Predictions of a model fitted to DFT for materials that may not exist (not calculations).

1. cubic RbEuIrH6 (#216), temperature: 300 K: ML-r²SCAN+rVV10 isotopically pure lattice thermal conductivity 4.2 W/(m K)
2. monoclinic Ga2RuOS2 (#4), temperature: 300 K: ML-r²SCAN isotopically pure lattice thermal conductivity 9.8 W/(m K)
3. monoclinic K2Ag2NpS4 (#12): ML-r²SCAN mean lattice thermal conductivity with one isotope of each element at 300 K by the Boltzmann equation in r2SCAN 1.09 W/(m K)
4. rhombohedral LiTaN2 (#166), temperature: 300 K: ML-r²SCAN isotopically pure lattice thermal conductivity 7.8 W/(m K)
5. triclinic MgSn18S41 (#1): ML-r²SCAN+rVV10 mean lattice thermal conductivity with one isotope of each element at 300 K by the Boltzmann equation in r2SCAN 2.40 W/(m K)
6. monoclinic FeScO3 (#8), temperature: 300 K: ML-r²SCAN isotopically pure lattice thermal conductivity 12.1 W/(m K)
7. Zn7Cu4NiO12 (P2/m), temperature: 300: ML-r²SCAN+rVV10 mean lattice thermal conductivity with one isotope of each element at 300 K by the Boltzmann equation in r2SCAN 10.5 W/(m K)
8. orthorhombic InGa4Sb5 (#44): ML-r²SCAN mean lattice thermal conductivity with one isotope of each element at 300 K by the Boltzmann equation in r2SCAN 16.3 W/(m K)
9. rhombohedral Li6MoO6 (#148), temperature: 300 K: ML-r²SCAN isotopically pure lattice thermal conductivity 4.0 W/(m K)
10. Sr5Pb5Se6S4 (P21/m): ML-r²SCAN+rVV10 mean lattice thermal conductivity with one isotope of each element at 300 K by the Boltzmann equation in r2SCAN 1.26 W/(m K)
11. monoclinic Al3BiO6 (#5), temperature: 300: ML-r²SCAN mean lattice thermal conductivity with one isotope of each element at 300 K by the Boltzmann equation in r2SCAN 4.8 W/(m K)
12. tetragonal Li2Zn3Ge3P4Se4 (#81), temperature: 300: ML-r²SCAN mean lattice thermal conductivity with one isotope of each element at 300 K by the Boltzmann equation in r2SCAN 12.6 W/(m K)
13. monoclinic K9Ba3Fe2Mo3O21 (#12), temperature: 300 K: ML-r²SCAN+U isotopically pure lattice thermal conductivity 1.00 W/(m K)
14. trigonal K4B2Pb3O10 (#164), temperature: 300 K: ML-r²SCAN isotopically pure lattice thermal conductivity 1.14 W/(m K)
15. Na2Si2O5 (Cmc21), temperature: 300: ML-r²SCAN mean lattice thermal conductivity with one isotope of each element at 300 K by the Boltzmann equation in r2SCAN 3.5 W/(m K)
16. orthorhombic ScGaN2 (#33), temperature: 300 K: ML-r²SCAN isotopically pure lattice thermal conductivity 34 W/(m K)
17. monoclinic Na2Sr3CeS6 (#12): ML-r²SCAN mean lattice thermal conductivity with one isotope of each element at 300 K by the Boltzmann equation in r2SCAN 2.78 W/(m K)
18. tetragonal Na3Cu15SnSe11 (#96): ML-r²SCAN+rVV10 mean lattice thermal conductivity with one isotope of each element at 300 K by the Boltzmann equation in r2SCAN 0.52 W/(m K)
19. triclinic CaY7Mn7ThO24 (#1), temperature: 300 K: ML-r²SCAN isotopically pure lattice thermal conductivity 3.5 W/(m K)
20. W26S53 (P1), temperature: 300: ML-r²SCAN+rVV10 mean lattice thermal conductivity with one isotope of each element at 300 K by the Boltzmann equation in r2SCAN 42 W/(m K)
21. SrBiDyTiO6 (R3), at 300 K: ML-r²SCAN+U isotopically pure lattice thermal conductivity 2.24 W/(m K)
22. tetragonal NdPmF6 (#139), temperature: 300 K: ML-r²SCAN isotopically pure lattice thermal conductivity 3.3 W/(m K)
23. tetragonal BaLaNiRuO6 (#82), temperature: 300 K: ML-r²SCAN+U isotopically pure lattice thermal conductivity 3.3 W/(m K)
24. orthorhombic SrMg14CoO16 (#19), temperature: 300 K: ML-r²SCAN+U isotopically pure lattice thermal conductivity 6.9 W/(m K)